Machine-learning estimates, not calculations

According to ML-r2SCAN+rVV10, the orthorhombic BaAg₂ (011)/rhombohedral CaPdF₆ (011̄2) interface (remark: this method failed a lab check: work of separation) has a work of separation of 3.64 J/m². According to ML-r2SCAN+rVV10, the cubic LuMg (100)/tetragonal Ba₂Nb₅O₉ (001) interface has a work of separation of 2.44 J/m². At the ML-r2SCAN+rVV10 level, the α-BiTaO₄ (010)/cubic ZnGa₂O₄ (111) interface shows a work of separation of 2.01 J/m². According to ML-r2SCAN+rVV10, the B2 PrMg (110)/tetragonal Ti₂N (111) interface has a work of separation of 2.43 J/m². According to ML-r2SCAN+rVV10, the rhombohedral Tl₂O (0001)/tetragonal HfO₂ (001) interface has a work of separation of 0.4 J/m². At the ML-r2SCAN+rVV10 level, the β′-TaRu (110)/bcc Na (110) interface shows a work of separation of 1.53 J/m². According to ML-r2SCAN+rVV10, the cubic TiC (100)/tetragonal MgSiAs₂ (001) interface (remark: this method failed a lab check: work of separation) has a work of separation of 1.31 J/m². According to ML-r2SCAN+rVV10, the cubic YZn (100)/hcp Er (0001) interface has a work of separation of 2.69 J/m². According to ML-r2SCAN+rVV10, Fm-3m Fe3Al(100) on P42/m PdS(001) (remark: this method failed a lab check: work of separation) has a work of separation of 3.29 J/m². According to ML-r2SCAN+rVV10, the hexagonal NbSi₂ (101̄0)/orthorhombic Ag₂SO₄ (011) interface (remark: this method failed a lab check: work of separation) has a work of separation of 2.07 J/m². According to ML-r2SCAN+rVV10, P4/mmm CoPt(001) on Pm-3m Cu3Au(111) has a work of separation of 3.4 J/m². According to ML-r2SCAN+rVV10, the rhombohedral BaSnF₆ (011̄2)/cubic SrF₂ (110) interface has a work of separation of 0.62 J/m². At the ML-r2SCAN+rVV10 level, the tetragonal NbP (001)/orthorhombic antiperovskite Ba₃GeO (010) interface (remark: this method failed a lab check: work of separation) shows a work of separation of 1.31 J/m². At the ML-r2SCAN+rVV10 level, Pm-3m Ni3Si(111) on Pnnm PtGe2(110) shows a work of separation of 2.52 J/m². At the ML-r2SCAN+rVV10 level, the tetragonal Ti₃Ge (110)/hexagonal AlN (101̄0) interface (remark: this method failed a lab check: work of separation) shows a work of separation of 2.68 J/m². According to ML-r2SCAN+rVV10, I4/mcm Co2B(211) on Cmcm HfSi2(010) has a work of separation of 4.58 J/m². At the ML-r2SCAN+rVV10 level, the CsCl-type TmTl (110)/cubic SrSe (100) interface (remark: this method failed a lab check: work of separation) shows a work of separation of 0.78 J/m². At the ML-r2SCAN+rVV10 level, the D03 Fe₃Al (100)/cubic TiC (100) interface shows a work of separation of 3.5 J/m². At the ML-r2SCAN+rVV10 level, Ibam V6Si5(010) on P63/mmc Ho(0001) shows a work of separation of 3.5 J/m². At the ML-r2SCAN+rVV10 level, the cubic ZrN (100)/hexagonal Be (101̄1) interface shows a work of separation of 2.06 J/m². According to ML-r2SCAN+rVV10, a film of Ta (110) on Mo-terminated Mo₂B (001) (remark: this method has passed no lab check, and failed one on pairs that react) has a work of separation of 5.55 J/m². At the ML-r2SCAN+rVV10 level, In(101) on Ta2B(101) (CuAl2 structure) (remark: this method has passed no lab check, and failed one on pairs that react) shows a work of separation of 2.77 J/m². According to ML-r2SCAN+rVV10, the tetragonal Ti₂N (110)/cubic Tl₂PtCl₆ (111) interface (remark: this method failed a lab check: work of separation) has a work of separation of 2.74 J/m². At the ML-r2SCAN+rVV10 level, Fddd Sc2Te3(001) on F-43m TiNiSn(110) shows a work of separation of 2.02 J/m². At the ML-r2SCAN+rVV10 level, the monoclinic Pd₇Se₂ (001)/tetragonal Cu₂CdSnS₄ (001) interface (remark: this method failed a lab check: work of separation) shows a work of separation of 1.25 J/m². At the ML-r2SCAN+rVV10 level, the cubic La (100)/hexagonal ZnS (101̄0) interface (remark: this method failed a lab check: work of separation) shows a work of separation of 2.02 J/m². According to ML-r2SCAN+rVV10, the tetragonal CoPt (101)/orthorhombic Mo₂C (101) interface has a work of separation of 3.71 J/m². At the ML-r2SCAN+rVV10 level, the orthorhombic CoB (110)/tetragonal AlGaAs₂ (100) [zincblende (110)] interface (remark: this method failed a lab check: work of separation) shows a work of separation of 2.84 J/m². According to ML-r2SCAN+rVV10, the L12 NbIr₃ (110)/cubic GaAs (100) interface (remark: this method failed a lab check: work of separation) has a work of separation of 3.33 J/m². According to ML-r2SCAN+rVV10, the fcc Pt (111)/cubic SrHg (110) interface has a work of separation of 3.08 J/m². At the ML-r2SCAN+rVV10 level, I4/mmm TiAl3(112) on C2/c CaAl4O7(110) (remark: this method failed a lab check: work of separation) shows a work of separation of 1.58 J/m². According to ML-r2SCAN+rVV10, the tetragonal Sr₂Nb₅O₉ (001)/antiperovskite Ti₃AlN (100) interface has a work of separation of 3.06 J/m².